Properties predicted by machine learning:

ML-r2SCAN with HSE06's shift run on amorphous Si0.72Ca0.28O1.72 (remark: a learned potential made the glass; this method failed a lab check) finished: estimated Tauc gap = 6.67 eV
ML-r2SCAN with HSE06's shift run on amorphous Zr0.51Hf0.35Al0.14O1.93 (remark: a learned potential made the glass; this method failed a lab check) finished: estimated Tauc gap = 5.24 eV